Estimated by a model fitted to DFT

When a vacancy of Al next to interstitial K in α-Al2O3 (R-3c) is calculated with surrogate HSE06 (remark: shallow levels aren't counted), the (+2/+1) double donor level above the valence band is 0.53 eV. We ran estimated HSE06 on Cd_Ga-Sb_Ga in wurtzite GaN and found that its pairing energy ((Cd_Ga-Sb_Ga)^• formed from Cd_Ga′ + Sb_Ga^••, positive if bound) is 0.92 eV. When Mg_Zr-Ta_Hf in ordered Hf0.5Zr0.5O2 (Pc) (ordered arrangement of the alloy atoms) is calculated with ML-HSE06, the pairing energy (neutral pair from neutral constituents, positive if bound) is 3.88 eV. We ran ML-r2SCAN on vacancy-mediated F diffusion on the Te sublattice in ZnTe (F-43m) (zinc-blende, triply positive) and found that its migration barrier is 1.36 eV. When Al_i diffusion in SiO2 (P3_221) (α-quartz, net charge 0) is calculated with ML-predicted HSE06, the migration barrier is 1.07 eV. We ran estimated HSE06 on Al on Si's site next to interstitial K in 4H-SiC (P63mc) and found that its pairing energy (Fermi energy at the conduction band edge, positive if bound) is 0.66 eV. We ran ML-predicted HSE06 on Si on Hf's site next to interstitial Be in HfO2 (Pca21) and found that its pairing energy (Fermi energy at mid-gap, positive if bound) is 1.18 eV. When Li_Ga-Fe_i in beta-Ga2O3 is calculated with estimated HSE06, the pairing energy (neutral pair from neutral constituents, positive if bound) is 5.6 eV. We ran ML-estimated HSE06 on F_i-H_i in rock-salt MgO and found that its pairing energy ((F_i-H_i)^•• formed from F_i^• + H_i^•, positive if bound) is 0.04 eV. When Ag_C-O_C in diamond (C) is calculated with surrogate HSE06, the pairing energy ((Ag_C-O_C)′′′ formed from Ag_C′′′ + O_C^×, positive if bound) is 4.73 eV. We ran ML-estimated HSE06 on P on Ga's site next to Sn on Ga's site in zinc-blende GaAs (F-43m) (remark: shallow levels aren't counted) and found that its (+3/+1) transition level above the valence band is 0.49 eV. When Zn_La-Ni_i in hexagonal La2O3 (P-3m1) is calculated with ML-estimated HSE06 (remark: shallow levels aren't counted), the (+1/0) donor level above the valence band is 2.42 eV.